Neural-network predictions for possibly hypothetical materials (not first-principles results):

ML-r2SCAN+U run on Li2NiCl4 (Cmmm) finished: distance to the next conduction band of its spin = 0.1 eV
ML-r2SCAN+U run on Nb3In2CoO12 (I-4) finished: distance to the next conduction band of its spin = 0.1 eV
ML-r2SCAN+U run on ZnMn3Nb2O9 (P-3) finished: distance to the next conduction band of its spin = 0.1 eV
ML-r²SCAN run on Li3Ce2ScSe3S3 (C2/m) finished: distance to the next conduction band of its spin = 0.2 eV
ML-r2SCAN+U run on MgMn2V4O12 (C2) finished: distance to the next conduction band of its spin = 0.0 eV
ML-r2SCAN+U run on BaRhV2O8 (P-3) finished: distance to the next conduction band of its spin = 1.9 eV
ML-r2SCAN+rVV10 run on KYMnSe3 (Cmcm) finished: distance to the next conduction band of its spin = 0.0 eV
ML-r2SCAN+rVV10 run on RbGdMnSe3 (Cmcm) finished: distance to the next conduction band of its spin = 0.0 eV
ML-r²SCAN run on LaCu7I12 (Im-3) finished: distance to the next conduction band of its spin = 0.0 eV
ML-r2SCAN+U run on FeMg3O8 (Cm) finished: distance to the next conduction band of its spin = 0.2 eV
ML-r2SCAN+rVV10 run on Cs2MnVS4 (Fddd) finished: distance to the next conduction band of its spin = 0.0 eV
ML-r2SCAN+U+rVV10 run on Ti3ReCl7 (P3) finished: distance to the next conduction band of its spin = 0.0 eV
ML-r²SCAN run on MgCoPmO4 (Imma) finished: distance to the next conduction band of its spin = 0.0 eV
ML-r2SCAN+U run on CaNiLu4O8 (R3m) finished: distance to the next conduction band of its spin = 0.2 eV
ML-r2SCAN+U run on KHfThUO6 (P-1) finished: distance to the next conduction band of its spin = 0.1 eV
ML-r²SCAN run on Gd5Y3S12 (I212121) finished: distance to the next conduction band of its spin = 0.1 eV
ML-r2SCAN+U+rVV10 run on Cs2KCrBr6 (Fm-3m) finished: distance to the next conduction band of its spin = 0.1 eV
ML-r2SCAN+U run on NaCrF6 (Pnma) finished: distance to the next conduction band of its spin = 0.0 eV
ML-r2SCAN+U+rVV10 run on Rb2CrBr4 (P4/mmm) finished: distance to the next conduction band of its spin = 1.8 eV
ML-r2SCAN+U run on Ga2Mn3CrBr8 (C2/m) finished: distance to the next conduction band of its spin = 0.4 eV
ML-r2SCAN+U run on Ba3CaMo2O9 (P-3m1) finished: distance to the next conduction band of its spin = 0.0 eV
ML-r2SCAN+U run on Co2Ti3As(PO4)6 (P1) finished: distance to the next conduction band of its spin = 0.0 eV
ML-r²SCAN run on Li16Mo7Pt8WO48 (P-1) finished: distance to the next conduction band of its spin = 0.0 eV
ML-r2SCAN+U run on CrGe2O6 (C2/m) finished: distance to the next conduction band of its spin = 2.1 eV
ML-r2SCAN+U run on Co3As4O10Cl2 (C2/m) finished: distance to the next conduction band of its spin = 0.0 eV
ML-r2SCAN+rVV10 run on Na2NpCl6 (P42/mnm) finished: distance to the next conduction band of its spin = 0.0 eV
ML-r2SCAN+U run on MgGa2B2MoF12 (P-1) finished: distance to the next conduction band of its spin = 0.4 eV
ML-r²SCAN run on Ca3PuO6 (R-3) finished: distance to the next conduction band of its spin = 0.0 eV
ML-r2SCAN+U run on MgMn2MoO6 (R3) finished: distance to the next conduction band of its spin = 0.2 eV
ML-r2SCAN+U run on Ta14Al9Cr3O48 (P21/m) finished: distance to the next conduction band of its spin = 0.0 eV
ML-r2SCAN+rVV10 run on C26H16CuY4O4 (P-1) finished: distance to the next conduction band of its spin = 0.5 eV
ML-r²SCAN run on Ag2CuNiF6 (P21/c) finished: distance to the next conduction band of its spin = 0.0 eV